Estimates, from a fitted model

Columns: ML-estimated maximum zone-centre phonon frequency [THz]; ML-estimated modulus of rigidity [GPa]; ML-estimated volume modulus [GPa]
Mn0.6Fe0.4CO3 (R-3c) = 43, 43.8, 109
Ta2ZnCu3O9 = 25, 47.0, 113
Zr0.98Mg0.02Se2 = 7.7, 23.4, 36.1
Mg2NaIO6 = 22, 56, 97
Eu2VScO6 = 20, 79, 166
Ca4Sb2Te = 7.0, 25.8, 39.9
SrB4Sb2Se12 = 23, 10.8, 21.8
Cs4Ca3Tc2F18 = 17, 18.5, 37.4
K3CuAs5O15 (Cmme) = 29, 22.8, 40.3
CsAlH4 = 54, 5.6, 9.1
CsTiO2 = 21, 27.7, 56
Cs2PtSe8 = 8.1, 9.4, 17.4
BaHf(GeO3)3 = 28, 43.7, 100
Ge2MgO8Sr3 = 25, 58, 104
InCl3 = 9.3, 7.8, 13.4
Mg2As1.86P0.14O7 (C2/m) = 32, 54, 110
ClH4BrO4 = 92, 6.2, 12.0
CdSnAs1.94P0.06 = 8.6, 25.2, 58
Y2MgPdO6 (P21/c) = 20, 80, 162
RbSc6MnPb3S16 = 12, 27.6, 54
FeCl = 8.8, 14.2, 32.6
NdBiCo = 6.2, 34.1, 77
NiIrSe4 = 8.0, 39.0, 85
Ca2FeH6 = 53, 47.8, 62
Ag2Ta4Pd3O14 = 25, 65, 171
Ba3Al2Ge3O12 = 27, 47.5, 93
CeMgSi2 = 12, 51, 79
NiZn2F6 = 16, 41.4, 108
Ba3Al3SiH11 = 48, 25.1, 34.8
Sm2Zn3Cr8O18 = 21, 80, 198
La3Y2Mo5N15 = 27, 62, 127
YbCd3 = 4.4, 24.8, 53